Machine-learning estimates, not calculations

At the ML-estimated r2SCAN+rVV10 level, the B-terminated hafnium diboride (0001)/titanium(0001) interface (remark: this method has passed no lab check, and failed one on pairs that react) shows an interfacial work of separation of 6.85 J m-2.

According to ML-estimated r2SCAN+rVV10, Fm3̄m tin telluride (110) deposited on P4̄m2 CdZnTe₂(100) [zincblende (110)] has an interfacial work of separation of 0.57 J m-2.